Crystal  Space group  Method  Solar absorptance at zero transmittance [%]
Ti5Tc6Ga  Immm  ML-r2SCAN  39